Estimated by a model fitted to DFT

estimated r2SCAN meta-GGA predicts that Siᵢ migration in lanthanum sesquioxide in P-3m1, trigonal (hexagonal, doubly negative) has a migration barrier of 1.14 eV. ML-HSE06 hybrid DFT gives the F(O)-Beᵢ complex in monoclinic hafnium(IV) oxide in P2₁/c, monoclinic a binding energy (n-type limit, E_F = E_c, positive = bound) of 0.99 eV. ML-estimated r2SCAN meta-GGA predicts that Teᵢ migration in germanium(IV) oxide in P3₁21, trigonal (α-quartz, doubly positive) has a migration barrier of 0.95 eV. ML-HSE06 hybrid DFT predicts that the Mg(Ga)-Ti(Ga) complex in gallium mononitride has a binding energy (E_F = E_v + E_g/2, positive = bound) of 0.6 eV. estimated HSE06 hybrid DFT predicts that the C(Mo)-Sb(Mo) complex in 2H-moly disulfide in P6₃/mmc, hexagonal (remark: shallow levels aren't counted) has a (−/2−) CTL above the VBM of 0.83 eV. ML-HSE06 hybrid DFT gives the V(C)-Kᵢ complex in carbon in Fd-3m, cubic a binding energy (V(C)× + Kᵢ• ⇌ (V(C)-Kᵢ)•, positive = bound) of 3.37 eV. estimated HSE06 hybrid DFT gives In on Hf's site next to interstitial Cu in HfZrO4 in Pc (an ordered alloy) a binding energy (n-type limit, E_F = E_c, positive = bound) of 0.35 eV. ML-predicted r2SCAN meta-GGA gives B migration by the interstitial mechanism in ZrO2 in P42/nmc (tetragonal, charge +1) a migration barrier of 1.14 eV. ML-estimated HSE06 hybrid DFT gives Re on Si's site next to interstitial Cr in alpha-quartz SiO2 in P3221 a binding energy (Re(Si)• + Crᵢ•• ⇌ (Re(Si)-Crᵢ)•••, positive = bound) of -1.44 eV. ML-predicted HSE06 hybrid DFT predicts that the Cl(O)-Crᵢ complex in sapphire (aluminum(III) oxide) has a binding energy (Cl(O)• + Crᵢ′ ⇌ (Cl(O)-Crᵢ)×, positive = bound) of 1.12 eV. ML-predicted HSE06 hybrid DFT gives C on Al's site next to Zr on Al's site in wurtzite AlN in P63mc a binding energy (neutral defects, positive = bound) of 2.31 eV. ML-estimated r2SCAN meta-GGA predicts that Zrᵢ migration in elemental silicon (doubly positive) has a migration barrier of 1.89 eV. ML-estimated r2SCAN meta-GGA gives Cuᵢ migration in boron nitride in F-43m, cubic (zinc-blende, doubly positive) a migration barrier of 1.37 eV. ML-predicted HSE06 hybrid DFT gives the Lu(Si)-N(O) complex in disilicon dinitride oxide in Cmc2₁, orthorhombic a binding energy (neutral defects, positive = bound) of 0.91 eV. surrogate HSE06 hybrid DFT predicts that O-vacancy-assisted migration of O-site Te in yttrium aluminium garnet in Ia-3d, cubic (garnet, net charge 0) has a migration barrier of 4.14 eV. surrogate r2SCAN meta-GGA gives Mnᵢ migration in carborundum in P6₃mc, hexagonal (4H, net charge 0) a migration barrier of 2.43 eV. estimated HSE06 hybrid DFT predicts that the Si(O)-Sn(Ga) complex in β-gallium sesquioxide in C2/m, monoclinic (remark: shallow levels aren't counted) has a (5+/3+) CTL above the VBM of 1.93 eV. ML-estimated HSE06 hybrid DFT predicts that Co migration by the interstitial mechanism in In2O3 in Ia-3 (bixbyite, charge 0) has a migration barrier of 0.64 eV. ML-estimated r2SCAN meta-GGA predicts that Mnᵢ migration in scandium sesquioxide in Ia-3, cubic (bixbyite, net charge 0) has a migration barrier of 0.81 eV. ML-HSE06 hybrid DFT gives C on Mg's site next to N on O's site in MgO in Fm-3m a binding energy (p-type limit, E_F = E_v, positive = bound) of 2.02 eV. estimated r2SCAN meta-GGA gives Crᵢ migration in zinc telluride (singly positive) a migration barrier of 0.35 eV. estimated HSE06 hybrid DFT predicts that the C(O)-Fᵢ complex in rutile tin(IV) oxide (remark: shallow levels aren't counted) has a (3+/+) CTL below the CBM of 1.07 eV. surrogate HSE06 hybrid DFT predicts that Bᵢ migration in zinc monoxide (singly negative) has a migration barrier of 1.43 eV. ML-HSE06 hybrid DFT predicts that the Ag(Zn)-Ta(Ga) complex in indium gallium zinc oxide in P2/m, monoclinic (ordered alloy phase) has a binding energy (neutral defects, positive = bound) of 2.84 eV.